Q: What does ML-r2SCAN + SOC give for CaAl2O4 [Fd-3m]?
A: The conduction spin splitting coefficient α is 0.0000 eV Å.

Q: What does ML-r2SCAN + SOC give for KC6S3BrH2Cl2 [Pm]?
A: The conduction spin splitting coefficient α is 0.0799 eV Å.

Q: What does ML-r2SCAN + SOC give for PbZr2TiO8 [No. 121]?
A: The conduction spin splitting coefficient α is 0.0620 eV Å.

Q: What does ML-r2SCAN + SOC give for KICl4 [No. 15]?
A: The conduction spin splitting coefficient α is 0.0000 eV Å.

Task: estimate the ML-r2SCAN + SOC result for NaCdVO4 [Pnma].
Answer: conduction spin splitting coefficient α 0.0000 eV Å

Task: estimate the ML-r2SCAN + SOC result for CaPdSnO5 [No. 15].
Answer: conduction spin splitting coefficient α 0.0000 eV Å

Task: estimate the ML-r2SCAN + SOC result for Mg2Ga2PN5 [Pc].
Answer: conduction spin splitting coefficient α 0.0526 eV Å

Task: estimate the ML-r2SCAN + SOC result for BeSiN2 [No. 82].
Answer: conduction spin splitting coefficient α 0.0267 eV Å

Q: What does ML-r2SCAN + SOC give for C12H10F2 [C2/c]?
A: The conduction spin splitting coefficient α is 0.0000 eV Å.

Task: estimate the ML-r2SCAN + SOC result for La2SBr4 [No. 136].
Answer: conduction spin splitting coefficient α 0.0000 eV Å

Q: What does ML-r2SCAN + SOC give for CsInCl2F2 [C2]?
A: The conduction spin splitting coefficient α is 0.0807 eV Å.

Task: estimate the ML-r2SCAN + SOC result for CaLuIO6 [No. 163].
Answer: conduction spin splitting coefficient α 0.0000 eV Å